# Predictions of a model fitted to DFT for materials that may not exist (not calculations)

bilayer InCoS3 / ML-r²SCAN+rVV10 (remark: this method failed a lab check) / work of separation: 0.387 J/m²
bilayer NiAsS3 / ML-r²SCAN+rVV10 (remark: this method failed a lab check) / work of separation: 0.296 J/m²
bilayer VSe2Br2 / ML-r²SCAN+rVV10 (remark: this method failed a lab check) / work of separation: 0.229 J/m²
bilayer TiCl2 / ML-r²SCAN+rVV10 (remark: this method failed a lab check) / work of separation: 0.198 J/m²
bilayer Cu2WSe4 / ML-r²SCAN+rVV10 (remark: this method failed a lab check) / work of separation: 0.308 J/m²
bilayer BaSbS2F / ML-r²SCAN+rVV10 (remark: this method failed a lab check) / work of separation: 0.351 J/m²
bilayer CrOI / ML-r²SCAN+rVV10 (remark: this method failed a lab check) / work of separation: 0.265 J/m²
bilayer MnTe2 / ML-r²SCAN+rVV10 (remark: this method failed a lab check) / work of separation: 0.384 J/m²
bilayer CuCH3Br / ML-r²SCAN+rVV10 (remark: this method failed a lab check) / work of separation: 0.225 J/m²
bilayer HfI3 / ML-r²SCAN+rVV10 (remark: this method failed a lab check) / work of separation: 0.223 J/m²
bilayer Zn3In2Te6 / ML-r²SCAN+rVV10 (remark: this method failed a lab check) / work of separation: 0.298 J/m²
bilayer VO(OH)2 / ML-r²SCAN+rVV10 (remark: this method failed a lab check) / work of separation: 0.933 J/m²
bilayer Ta2Te6I / ML-r²SCAN+rVV10 (remark: this method failed a lab check) / work of separation: 0.319 J/m²
bilayer GeNb2Se3 / ML-r²SCAN+rVV10 (remark: this method failed a lab check) / work of separation: 0.386 J/m²
bilayer LuBiTe3 / ML-r²SCAN+rVV10 (remark: this method failed a lab check) / work of separation: 0.283 J/m²
bilayer Ta2PtS6 / ML-r²SCAN+rVV10 (remark: this method failed a lab check) / work of separation: 0.342 J/m²
bilayer Nb2PtS6 / ML-r²SCAN+rVV10 (remark: this method failed a lab check) / work of separation: 0.352 J/m²
bilayer Co(OH)2 / ML-r²SCAN+rVV10 (remark: this method failed a lab check) / work of separation: 0.621 J/m²
bilayer Sc2Se / ML-r²SCAN+rVV10 (remark: this method failed a lab check) / work of separation: 0.396 J/m²
bilayer GaNH3F3 / ML-r²SCAN+rVV10 (remark: this method failed a lab check) / work of separation: 0.538 J/m²
bilayer VGeTe3 / ML-r²SCAN+rVV10 (remark: this method failed a lab check) / work of separation: 0.299 J/m²
bilayer AsI3 / ML-r²SCAN+rVV10 (remark: this method failed a lab check) / work of separation: 0.209 J/m²
bilayer TaAs2 / ML-r²SCAN+rVV10 (remark: this method failed a lab check) / work of separation: 0.429 J/m²
bilayer TaS2Cl2 / ML-r²SCAN+rVV10 (remark: this method failed a lab check) / work of separation: 0.228 J/m²